Machine-learning estimates, not calculations

[ML-HSE06 hybrid DFT] monoclinic hafnium oxide [P21/c, No. 14], complex of copper in an interstitial position and vanadium in an interstitial position (remark: shallow levels aren't counted): donor level (0/+1) above Ev = 4.45 eV
[surrogate HSE06] 4H-SiC, Zn occupying one Si site next to an empty C lattice site: stabilization energy of the pair in Zn_Si(-2) + v_C(0) → Zn_Si–v_C(-2) = 1.42 eV